Estimates from a network trained on simulations for real and hypothetical materials.

At the ML-r²SCAN level, AlIrMg₂ (space group #194) shows a plasma frequency of 5.30 eV.